formula	method	remark	formation energy [eV atom⁻¹]
melt-quenched amorphous Si0.84Bi0.16O1.92	ML-r²SCAN+rVV10	a learned potential made the glass	-2.76
a-Ta0.53Fe0.14Si0.33	ML-DFT-r2SCAN	a learned potential made the glass	-0.23
melt-quenched amorphous N0.73Si0.27 (2.982 g/cc)	ML-r²SCAN+rVV10	a learned potential made the glass	-0.35
melt-quenched amorphous Sn0.56Nb0.28B0.16O2.06	ML-r²SCAN+rVV10	a learned potential made the glass	-2.15